Machine-learned estimates follow: all values approximate what the named method would give, and none is a calculation or measurement. Some random noise has been added.

The table lists the surrogate DFT (r2SCAN) interfacial segregation energy for a-Ta0.6Si0.4O2.3 on Si(001) with W at an interstitial site at the interface (remark: an idealized interface; a learned potential made the glass) as about 0.5 eV.
The surrogate DFT (r2SCAN) result for the segregation energy of the Pt2Sn3 (relaxed from COD 1522860)/Si(001) heterointerface hosting C on a host lattice site (remark: an idealized interface) is -0.2 eV.
[surrogate DFT (r2SCAN)] The best-site segregation energy for the TiOs/Si(111) interface with S occupying one Si site (remark: an idealized interface) is about -1.62 eV.
The surrogate DFT (r2SCAN) prediction for the interface segregation energy of substitutional Ga at the buried interface of Li-covered Si(111) (remark: an idealized interface) is -0.8 eV.
Surrogate DFT (r2SCAN) | interstitial W located at the Si(001)/a-Ta0.7La0.3O2.2 boundary (remark: an idealized interface; a learned potential made the glass) | segregation energy | 0.3 eV
For the Pt_i defect at the boundary between Si(111) and a film of Yb3Ge5 (remark: an idealized interface), the surrogate DFT (r2SCAN) minimum segregation energy (interface minus semiconductor interior, at the most favourable site) is -1.6 eV.
We consider the Li interstitial at the plane of contact between TiC (rock salt) and Ge(111) (remark: an idealized interface), for which the surrogate DFT (r2SCAN) segregation energy is -0.40 eV.
For one C atom in an interstitial position at the buried interface of Er5Si3-covered Si(111) (remark: an idealized interface), surrogate DFT (r2SCAN) gives the best-site segregation energy (interface minus semiconductor interior) as about -3.8 eV.
The surrogate DFT (r2SCAN) data give the interface segregation energy for interstitial Mn at the junction of Ta2C (relaxed from COD 8101059) and Si(001) (remark: an idealized interface) as -2.9 eV.
